rhombohedral Ca₃IrPt₈ (R3m); ML-DFT (r2SCAN); mean interband ε″ (800–2500 nm) 53.3
orthorhombic Ni₆LiSb (Imm2); ML-DFT (r2SCAN); mean interband ε″ (800–2500 nm) 50.6
orthorhombic Ca₃Nb₃Cu₂ (Cmcm); ML-DFT (r2SCAN); mean interband ε″ (800–2500 nm) 38.4
cubic In₂Co₆N (Fm3̄m); ML-DFT (r2SCAN); mean interband ε″ (800–2500 nm) 37.1
tetragonal ScMgBi₂ (P4/nmm); ML-r2SCAN+rVV10; mean interband ε″ (800–2500 nm) 22.5
monoclinic La₃Al₃Ge₂ (Pm); ML-DFT (r2SCAN); mean interband ε″ (800–2500 nm) 25.5
Zr2Ag (Cmcm); ML-DFT (r2SCAN); mean interband ε″ (800–2500 nm) 47.1
Sb4Zn2Al3 (C2/m); ML-DFT (r2SCAN); mean interband ε″ (800–2500 nm) 8.8
monoclinic LaUCoSe₇ (P2/m); ML-DFT (r2SCAN); mean interband ε″ (800–2500 nm) 9.0
Sr2HfCu15Pd2Pt7 (P63mc); ML-DFT (r2SCAN); mean interband ε″ (800–2500 nm) 46.6
rhombohedral ZrSi₄Zn₃ (R3̄m); ML-DFT (r2SCAN); mean interband ε″ (800–2500 nm) 30.4
hexagonal Ti₄GeSiN₂ (P6̄m2); ML-DFT (r2SCAN); mean interband ε″ (800–2500 nm) 33.6